Surrogate-model predictions

Pm-3m MgAg(110) on top of Pm-3m SrMg(111) was studied in estimated r2SCAN+rVV10, where its work of separation equals 1.46 J/m2.
Pm-3m BaMoO3(100) on Pm-3n Mo3Si(100) was studied in estimated r2SCAN+rVV10, where its work of separation equals 2.9 J/m2.
Fd-3m ZrW2(111) on top of Fm-3m Ir(100) was studied in estimated r2SCAN+rVV10, where its work of separation equals 6.86 J/m2.
Cmcm ScGe2(021) on top of I4/m Ga2Te5(121) was studied in estimated r2SCAN+rVV10 (remark: this method failed a lab check: work of separation), where its work of separation equals 1.07 J/m2.
Within estimated r2SCAN+rVV10, R-3m Bi(0001) on top of Cmcm Nb2B3(111) is found to have a work of separation of 1.47 J/m2.
Fmmm Rb2P3(111) on top of Fm-3m PbSe(110) was studied in estimated r2SCAN+rVV10, where its work of separation equals 0.56 J/m2.
Within estimated r2SCAN+rVV10, Pnma Cr3C2(101) on top of P4/mmm NbRu(101) is found to have a work of separation of 4.84 J/m2.
Fm-3m MgO(100) on top of R-3m TlBiS2(0001) was studied in estimated r2SCAN+rVV10, where its work of separation equals 0.22 J/m2.